# Predictions of a model fitted to DFT for possibly hypothetical materials

| compound | space group | theory | r2SCAN gap with the coupling [eV] |
|---|---|---|---|
| Cs3ScBi2 | Ibam, No. 72 | ML-r2SCAN + SOC | 0.6 |
| C2H6ClLaO4S2 | P2_1/c, No. 14 | ML-r2SCAN + SOC | 3.9 |
| Rb2Cu2HfS4 | C222, No. 21 | ML-r2SCAN + SOC | 2.3 |
| SrThAs2S8 | P4_2/mbc, No. 135 | ML-r2SCAN + SOC | 2.2 |
| TaPNF7 | P21/c | ML-r2SCAN + SOC | 5.6 |
| CaPb15Se16 | Im-3m, No. 229 | ML-r2SCAN + SOC | 0.1 |
| Rb3ZnBr5 | I4/mcm | ML-r2SCAN + SOC | 4.1 |
| C11H14Nb2O6S | P2_1, No. 4 | ML-r2SCAN + SOC | 2.9 |
| RaKMgGa2 | Cmc21 | ML-r2SCAN + SOC | 0.2 |
| SrWS4 | I4_1/a, No. 88 | ML-r2SCAN + SOC | 1.7 |
| Rb2Na7PaIn14F55 | P1, No. 1 | ML-r2SCAN + SOC | 0.7 |
| C6H5BBr2S2 | P21/c | ML-r2SCAN + SOC | 2.6 |
| Cs2PdF4 | P4/mmm | ML-r2SCAN + SOC | 2.2 |
| AgZnGaS3 | Cm | ML-r2SCAN + SOC | 1.3 |
| K3Cd2TaO6 | C2/m, No. 12 | ML-r2SCAN + SOC | 3.0 |
| SnSb | Pbca, No. 61 | ML-r2SCAN + SOC | 0.2 |